Machine-learning estimates, not calculations

According to ML-r²SCAN+rVV10, ScB2(10-11) (P6/mmm) grown on BaBiO3(111) (C2/m) (remark: this method failed a lab check: work of separation) has a work of separation of 4.2 J/m².
At the ML-r²SCAN+rVV10 level, Ti5Te4(110) (I4/m) grown on NbN(10-11) (P-6m2) shows a work of separation of 1.8 J/m².